interface of MgSe with Al0.9375Ga0.0625As on GaAs(001) by ML-HSE06 + spin-orbit coupling => estimated second layer's gap 1.98 eV
BaLa2Sc2O7 [P42/mnm, tetragonal] by ML-HSE06 => reflectance below the gap 0.115
InAgMgCl6 [P-31c, trigonal] by ML-r²SCAN+rVV10 => estimated least direct gap with spin-orbit coupling 2.63 eV
CaAgSb2 [P4/nmm, tetragonal] by ML-r2SCAN => plasmonic quality −ε1/ε2 at 633 nm 1.73
LaIrGa [Pnma, orthorhombic] by ML-r2SCAN => states at the Fermi level 0.618 per eV per atom
Y35Ti32B5Ru8 [P-31m, trigonal] by ML-r2SCAN => spin polarisation of current 1 %
LaCuO3(11-20)/AlO2H(100) interface, coincidence cell 2 by ML-r²SCAN+rVV10 with HSE06 band edges (remark: this method failed a lab check) => hole barrier 2.33 eV
Zr3In2Ga14Fe3Pt2 [P2/c, monoclinic] by ML-r2SCAN => unscreened plasma energy of free electrons 2.62 eV
YAgCdTe3 [R3m, rhombohedral] by ML-r2SCAN => density 5.86 g/cm³
dihafnium sulfide [P63/mmc, hexagonal] by ML-r2SCAN => widest phonon gap 106 cm-1
MgCa4In [C2/m, monoclinic] by ML-r2SCAN => width of hyperbolic range 0.000 eV
Rb2NaCsBr4 [P2/m] by ML-r²SCAN+rVV10 => distance to the next conduction band 1.15 eV